Estimates, from a fitted model

At ambient conditions the ML-estimated second-order elastic constant C12 of TlRb6Se3Br19 is 9 gigapascals.
At room temperature, Nb3.87Ge0.13 has an ML-estimated C12 of 130 GPa.
The room-temperature ML-estimated elastic constant c12 of ordered K0.5Cs0.5Cl comes to 8.0 GPa.
- Cs2SBr6: ML-estimated elastic constant C12 ~ 10 GPa